ML MoSSe (Se side down) in contact with MoSi2(110); ML-r²SCAN+rVV10; work per unit area to rigidly separate the interface: 0.77 J m-2
ML PtSe2 in contact with Os(10-10); ML-r²SCAN+rVV10; work per unit area to rigidly separate the interface: 2.44 J m-2
ML SnSe2 in contact with Tl(10-10); ML-r²SCAN+rVV10; work per unit area to rigidly separate the interface: 0.69 J m-2
monolayer PtS2 on Pt3Sn(111); ML-r²SCAN+rVV10; work per unit area to rigidly separate the interface: 1.21 J m-2
ML Bi2Se3 in contact with Cu(110); ML-r²SCAN+rVV10; work per unit area to rigidly separate the interface: 1.64 J m-2
ML GaSe in contact with W(111); ML-r²SCAN+rVV10; work per unit area to rigidly separate the interface: 3.66 J m-2
ML MoSSe (Se side down) in contact with As(01-12); ML-r²SCAN+rVV10; work per unit area to rigidly separate the interface: 0.38 J m-2
ML MoSi2N4 in contact with TiC(100); ML-r²SCAN+rVV10; work per unit area to rigidly separate the interface: 0.39 J m-2
ML phosphorene in contact with MoSi2(110); ML-r²SCAN+rVV10; work per unit area to rigidly separate the interface: 1.70 J m-2
ML Sb2Te3 in contact with Pb(100); ML-r²SCAN+rVV10; work per unit area to rigidly separate the interface: 0.40 J m-2
ML PtSe2 in contact with Al(110); ML-r²SCAN+rVV10; work per unit area to rigidly separate the interface: 0.85 J m-2
ML SnSe in contact with Sn(100); ML-r²SCAN+rVV10; work per unit area to rigidly separate the interface: 0.55 J m-2
monolayer BiOI on Cd(10-10); ML-r²SCAN+rVV10; work per unit area to rigidly separate the interface: 0.30 J m-2
ML Bi2Te3 in contact with Au(100); ML-r²SCAN+rVV10; work per unit area to rigidly separate the interface: 0.86 J m-2
monolayer α-In2Se3 (tetrahedral In down) on Ru(0001); ML-r²SCAN+rVV10; work per unit area to rigidly separate the interface: 2.20 J m-2
monolayer arsenene on Ta(110); ML-r²SCAN+rVV10; work per unit area to rigidly separate the interface: 3.23 J m-2